Surrogate-model predictions

crystal, symmetry, case, functional, result
zinc(II) oxide (ZnO), -, Sn–C complex (Sn(Zn)–C(Zn)), ML-estimated HSE, pairing energy for neutral defects (energy cost of separating the pair) 1.25 eV
HfZrO4, Pc, "vacancy of O next to interstitial F, an ordered alloy", ML-predicted HSE, pairing energy for V(O) (q = 0) + F(i) (q = -1) ⇌ (V(O)-F(i)) (q = -1) (energy cost of separating the pair) 0.73 eV
hafnia (HfO2), Pca2_1, Si–Lu complex (Si(Hf)–Lu(Hf)), estimated HSE, pairing energy for Lu(Hf) (q = +1) + Si(Hf) (q = +1) ⇌ (Lu(Hf)-Si(Hf)) (q = +2) (energy cost of separating the pair) 0.42 eV
beta-gallium(III) oxide, -, Be–Ti complex (Be(i)–Ti(Ga)), ML-HSE, pairing energy for Fermi energy at mid-gap (energy cost of separating the pair) -0.76 eV
diamond-cubic Ge, Fd-3m, Al on Ge's site next to interstitial N, ML-predicted HSE, pairing energy for Fermi energy at mid-gap (energy cost of separating the pair) 0.95 eV
monoclinic zirconium dioxide, -, Mo–Ba complex (Mo(Zr)–Ba(Zr)), ML-predicted HSE, pairing energy for Ba(Zr) (q = -2) + Mo(Zr) (q = +1) ⇌ (Ba(Zr)-Mo(Zr)) (q = -1) (energy cost of separating the pair) 0.66 eV
gallium(III) phosphide (GaP), -, Na–F complex (Na(i)–F(P)), ML-estimated HSE, pairing energy for F(P) (q = -2) + Na(i) (q = +1) ⇌ (F(P)-Na(i)) (q = -1) (energy cost of separating the pair) 1.55 eV
silicon (Si), -, Cu–Au complex (Cu(i)–Au(Si)), surrogate HSE, pairing energy for neutral defects (energy cost of separating the pair) 1.22 eV
hafnium orthosilicate (HfSiO4), I4_1/amd, vacancy–Ge complex (V(O)–Ge(Si)), estimated HSE, pairing energy for neutral defects (energy cost of separating the pair) 1.45 eV
ZrSiO4, I41/amd, Be on Zr's site next to Mn on Zr's site, ML-predicted HSE, pairing energy for Fermi energy at the valence band edge (energy cost of separating the pair) -0.33 eV
cubic BAs, F-43m, Ga on B's site next to Si on As's site, ML-HSE, pairing energy for Ga(B) (q = 0) + Si(As) (q = -1) ⇌ (Ga(B)-Si(As)) (q = -1) (energy cost of separating the pair) -0.1 eV
theta-aluminum oxide, C2/m, Sc–P complex (Sc(Al)–P(Al)), surrogate HSE, pairing energy for P(Al) (q = +2) + Sc(Al) (q = 0) ⇌ (P(Al)-Sc(Al)) (q = +2) (energy cost of separating the pair) 0.14 eV
cubic Sc2O3, Ia-3, Ti on Sc's site next to interstitial K, ML-predicted HSE, pairing energy for neutral defects (energy cost of separating the pair) 1.33 eV
hexagonal germania, -, Ti–Lu complex (Ti(Ge)–Lu(Ge)), surrogate HSE, pairing energy for Fermi energy at the conduction band edge (energy cost of separating the pair) 0.1 eV
α-quartz silicon dioxide, -, O–Cu complex (O(i)–Cu(i)), ML-predicted HSE, pairing energy for neutral defects (energy cost of separating the pair) 4.77 eV
3C-SiC, F-43m, Zn on Si's site next to interstitial K, surrogate HSE, pairing energy for neutral defects (energy cost of separating the pair) 2.69 eV
aluminum arsenide (AlAs), -, Ni–Ca complex (Ni(i)–Ca(Al)), ML-estimated HSE, pairing energy for Ca(Al) (q = -1) + Ni(i) (q = +1) ⇌ (Ca(Al)-Ni(i)) (q = 0) (energy cost of separating the pair) 0.68 eV
magnesia (MgO), -, Cl–Li complex (Cl(i)–Li(Mg)), ML-HSE, pairing energy for Li(Mg) (q = 0) + Cl(i) (q = +1) ⇌ (Li(Mg)-Cl(i)) (q = +1) (energy cost of separating the pair) 1.14 eV
β-silicon nitride, -, Y–S complex (Y(Si)–S(N)), ML-HSE, pairing energy for S(N) (q = -1) + Y(Si) (q = -1) ⇌ (S(N)-Y(Si)) (q = -2) (energy cost of separating the pair) -0.07 eV
gallium(III) arsenide (GaAs), -, Cr–Zn complex (Cr(i)–Zn(Ga)), surrogate HSE, pairing energy for neutral defects (energy cost of separating the pair) 1.53 eV
indium(III) phosphide (InP), -, vacancy–Ag complex (V(P)–Ag(In)), ML-predicted HSE, pairing energy for Ag(In) (q = 0) + V(P) (q = +1) ⇌ (Ag(In)-V(P)) (q = +1) (energy cost of separating the pair) 2 eV
IGZO, "P2/m, monoclinic", "B replacing Zn next to Ta replacing Ga, atomically ordered alloy", ML-HSE, pairing energy for B(Zn) (q = +1) + Ta(Ga) (q = +2) ⇌ (B(Zn)-Ta(Ga)) (q = +3) (energy cost of separating the pair) -0.27 eV
calcium fluoride (CaF2), Fm-3m, Zn–Ca complex (Zn(Ca)–Ca(F)), ML-HSE, pairing energy for neutral defects (energy cost of separating the pair) 2.25 eV
wurtzite beryllia, -, Ca–Br complex (Ca(Be)–Br(O)), ML-estimated HSE, pairing energy for Br(O) (q = +2) + Ca(Be) (q = +1) ⇌ (Br(O)-Ca(Be)) (q = +3) (energy cost of separating the pair) 0.34 eV
C, Fd-3m, Ge on C's site next to interstitial Mn, ML-HSE, pairing energy for Fermi energy at the conduction band edge (energy cost of separating the pair) 0.74 eV
2H-tungsten disulphide, -, Te–Ta complex (Te(S)–Ta(W)), estimated HSE, pairing energy for Ta(W) (q = -1) + Te(S) (q = 0) ⇌ (Ta(W)-Te(S)) (q = -1) (energy cost of separating the pair) -0.05 eV
ZnTe, F-43m, Ga on Zn's site next to interstitial Cu, ML-predicted HSE, pairing energy for Ga(Zn) (q = +1) + Cu(i) (q = +1) ⇌ (Ga(Zn)-Cu(i)) (q = +2) (energy cost of separating the pair) -0.19 eV
CuAu-I ordered GaInAs2, P-4m2, "Sc–Ge complex (Sc(Ga)–Ge(In)), ordered alloy phase", ML-HSE, pairing energy for Fermi energy at the valence band edge (energy cost of separating the pair) 0.05 eV
zinc-blende GaSb, F-43m, Si on Ga's site next to interstitial Fe, ML-estimated HSE, pairing energy for neutral defects (energy cost of separating the pair) 0.07 eV
sphalerite (zinc sulphide), -, F–F complex (F(S)–F(S)), ML-predicted HSE, pairing energy for F(S) (q = -1) + F(S) (q = +1) ⇌ (F(S)-F(S)) (q = 0) (energy cost of separating the pair) 1.19 eV
cubic boron nitride, -, C–Br complex (C(N)–Br(N)), surrogate HSE, pairing energy for Fermi energy at the valence band edge (energy cost of separating the pair) 0.24 eV
rutile stannic oxide, P4_2/mnm, W–Sb complex (W(Sn)–Sb(Sn)), ML-estimated HSE, pairing energy for Sb(Sn) (q = +1) + W(Sn) (q = +2) ⇌ (Sb(Sn)-W(Sn)) (q = +3) (energy cost of separating the pair) -0.67 eV